For CoMn2Si2: ML-estimated resistivity ≈ 94 μΩ cm
The reference value for the ML-estimated bandgap of Si$_{3}$N$_{3.6}$P$_{0.4}$ is 5.62 electron-volts.
RT ML-estimated formation enthalpy of KAlH2MnO5: -2.13 eV/atom
Sr$_{3}$Dy$_{2}$Zr$_{4}$Te$_{16}$? ML-estimated band gap is 0.60 eV.
Take the ML-estimated Debye temperature Θ_D of Pt$_{2}$Pd$_{3}$Si to be 239 K.
The material of interest, Eu$_{2}$Hf$_{2}$O$_{7}$, has an ML-estimated enthalpy of formation ΔH_f of -3.75 eV/atom.
Correction: the ML-estimated band gap of KTi2BiO5.64S0.36 is 3.7 eV.
We study LaZrBi (No. 139), whose ML-estimated lattice constant a is 4.339 Å.